Estimates from a network trained on simulations for real and hypothetical materials (not calculations):

tetragonal TiBe11CN10 (#136)
functional: ML-r2SCAN
elastic anisotropy (universal index): 0.238

tetragonal Ca2Pd6B (#123)
functional: ML-r2SCAN
elastic anisotropy (universal index): 0.37

monoclinic Sm3GaB (#12)
functional: ML-r2SCAN
elastic anisotropy (universal index): 0.83

cubic Ti2TcRu (#225)
functional: ML-r2SCAN
elastic anisotropy (universal index): 0.53

Ca4Nb4Al2Cu3S2 (Pmma)
functional: ML-r2SCAN
elastic anisotropy (universal index): 0.58

cubic Hf11Si5 (#221)
functional: ML-r2SCAN
elastic anisotropy (universal index): 1.08

Fe2Pd4Ir3 (C2/m)
functional: ML-r2SCAN
elastic anisotropy (universal index): 0.81

tetragonal HgPb2Bi2 (#139)
functional: ML-r2SCAN
elastic anisotropy (universal index): 3.2

Ca2Zr6Ni6Pd3Pt4 (P-4)
functional: ML-r2SCAN
elastic anisotropy (universal index): 0.37

tetragonal Ca2Ni2Sn (#127)
functional: ML-r2SCAN
elastic anisotropy (universal index): 0.48

orthorhombic Ba4BiTaO8 (#65)
functional: ML-r2SCAN+U
elastic anisotropy (universal index): 0.35

monoclinic Y2TiO5(O2) (#11)
functional: ML-r2SCAN+rVV10
elastic anisotropy (universal index): 1.94